Estimates, from a fitted model

For each compound: ML-estimated highest optical phonon frequency [cm⁻¹]; ML-estimated volume per atom [Å³]
Hf0.97Mn0.03S2 331 22.2
Al3LiO5 881 9.62
Fe6Mg3O16Si2 873 10.42
magnesium selenate (MgSeO4) 976 12.03
SrIr0.28Pt0.72O3 677 12.57
Ag2Ba7O15Ru4 692 15.73
As4Cu8FeLaO21 886 12.12
Co2F22K6Pd3 589 14.89
BrC2CsN2 2199 26.8
O13Re2Se2 1103 14.05
BiCo2Na3S6 365 21.3
CoGeSe2 298 20.1
Al1.57In0.43O3 839 10.26
Ba10MnMoO18Pd2 719 16.80
CsO3RbTi 792 19.56
CeS6 (Pm-3m) 522 24.3
Cs0.97Rb0.03CuCl3 301 27.1
Ge4Ti5 376 16.01
Ce0.8Zr0.2B6 1268 9.85
chromium(II) oxide (CrO) 433 10.27
F3LaSe3Tb2 324 19.31
Cu0.1C0.9 1705 9.49
C4F16Ga2N4OS4 1848 15.05
Ca2CdO6W 809 12.70